## Tl2Ra3O6 (I4/mmm)
ML-DFT-HSE06 results
estimated lowest direct bandgap: 1.57 eV

## Rb₂O (Pn-3m)
ML-r²SCAN+rVV10 results
estimated lowest direct bandgap: 1.62 eV

## Na₂CuF₄ (P2₁/c)
ML-r²SCAN+U results
estimated lowest direct bandgap: 3.08 eV

## CuInHfSe₃ (P1)
ML-r²SCANh results
estimated lowest direct bandgap: 1.42 eV

## Mg2Cu11As4O23 (P21212)
ML-r²SCAN+U results
estimated lowest direct bandgap: 1.42 eV

## RaGeTe₂ (P4/mmm)
ML-DFT-HSE06 results
estimated lowest direct bandgap: 1.22 eV

## NH₄ZnF₃ (P-4m2)
ML-DFT-r2SCAN results
estimated lowest direct bandgap: 5.35 eV

## Sr₃SnTe₄ (Pmm2)
ML-r²SCAN+rVV10 results
estimated lowest direct bandgap: 1.05 eV

## BiMg₂IrS₈ (Cmmm)
ML-DFT-HSE06 results
estimated lowest direct bandgap: 1.14 eV

## C₉H₁₁NiClN₆O (P-1)
ML-DFT-HSE06 results
estimated lowest direct bandgap: 3.99 eV

## RbLuF₄ (Pmma)
ML-HSE06+D3 results
estimated lowest direct bandgap: 8.38 eV

## SnBrP (P4/nmm)
ML-rev-vdW-DF2 results
estimated lowest direct bandgap: 0.71 eV